Estimates, from a fitted model

# ML-estimated room-temperature thermal conductivity [W/(m K)]
silver cadmium aluminum sulfide (AgCd3AlS5) | 1.04
FeSiSn | 12.4
Tl2GeMgS4 | 0.68
strontium zirconium oxide (Sr3Zr2O7) | 2.60
potassium gallium phosphide (K3GaP2) | 1.65
Pmmn CrOI | 6.3
BeGeSb2 | 21.5
NaAgTe | 0.61
hafnium tantalum carbide (Hf0.8Ta0.2C0.99) | 35.3
NaBiSe2O8 | 1.26
Sr4YbB3S10 | 1.27
C2/m Er2Tm2Lu2Ge6O21 | 3.67
LiAgP2O6 | 1.33
Pnma SnMgS2 | 1.73
nickel bismuth arsenide (NiBi1.8As1.2) | 12.2
molybdenum(II) bromide (MoBr2) | 1.74
BaH5Tl3TeO6 | 0.74
RbPb2I5 | 0.334
P-3m1 SnS1.75O0.25 | 2.66
Ag3SO4F | 1.00
Sr2Sc2O2Se3 | 2.02
cadmium manganese telluride (Cd0.2Mn0.8Te) (F-43m) | 2.14
KCBr5 | 0.67
vanadium mercury oxide (V2Hg3O8) | 1.76
Cu3HS4 | 7.2
LiSb3Se5 | 0.80
Zn0.94Be0.06Se | 6.9
strontium erbium gallium oxide (Sr4ErGa3O10) | 1.85
cerium oxide (CeO5) | 3.13
P-43m Cu3TaS2.9Se1.1 | 2.95
La3Ga7Se6S9 | 1.08
H6ClBrO4 | 1.04